Estimated by a model fitted to DFT

cubic Cu₃TaS₄(110) covered by tetragonal MnPd(110)
functional: surrogate r²SCAN+rVV10
remark: this method failed a lab check: work of separation
work of separation: 1.3 J/m²

cubic BaSe(100) covered by cubic TmAu(100)
functional: surrogate r²SCAN+rVV10
remark: this method failed a lab check: work of separation
work of separation: 0.9 J/m²

tetragonal ZnCN₂(100) covered by cubic LuRh₂(111)
functional: surrogate r²SCAN+rVV10
remark: this method failed a lab check: work of separation
work of separation: 2.2 J/m²

Cmcm YGe(010) on P-6m2 TaN(10-10)
functional: surrogate r²SCAN+rVV10
work of separation: 2.2 J/m²

cubic GaP(110) covered by cubic TiRe(110)
functional: surrogate r²SCAN+rVV10
remark: this method failed a lab check: work of separation
work of separation: 3.4 J/m²

tetragonal Pt₂Si(100) covered by cubic Th(110)
functional: surrogate r²SCAN+rVV10
work of separation: 3.9 J/m²

cubic YMg(110) covered by orthorhombic Pd₃S(111)
functional: surrogate r²SCAN+rVV10
work of separation: 3.6 J/m²

orthorhombic GdGaO₃(001) covered by cubic CsH(110)
functional: surrogate r²SCAN+rVV10
work of separation: 0.6 J/m²

tetragonal Ba₂CaWO₆(110) covered by cubic TiN(100)
functional: surrogate r²SCAN+rVV10
remark: this method failed a lab check: work of separation
work of separation: 2.2 J/m²

P63/mmc Ti(10-11) on P-3m1 Ti2O(01-11)
functional: surrogate r²SCAN+rVV10
work of separation: 4.3 J/m²

Ir(111) on a VSi₂(112̄1) substrate
functional: surrogate r²SCAN+rVV10
remark: this method has passed no lab check, and failed one on pairs that react
work of separation: 4.9 J/m²

Pm-3m LaZn(110) on Pmmn Cu3Sn(001)
functional: surrogate r²SCAN+rVV10
work of separation: 2.1 J/m²

orthorhombic NbB(001) covered by hexagonal La₁₀Si₈O₃(101̄0)
functional: surrogate r²SCAN+rVV10
work of separation: 3 J/m²

cubic NbC(100) covered by TiSi₂(001) [Cmcm]
functional: surrogate r²SCAN+rVV10
work of separation: 2 J/m²

Sc(0001) on a MgWO₄(1̄11) substrate
functional: surrogate r²SCAN+rVV10
remark: this method failed a lab check: a work of adhesion's change between two substrates
work of separation: 3.1 J/m²

orthorhombic SrSi₆N₈(010) covered by cubic K₂Pt(111)
functional: surrogate r²SCAN+rVV10
work of separation: 0.6 J/m²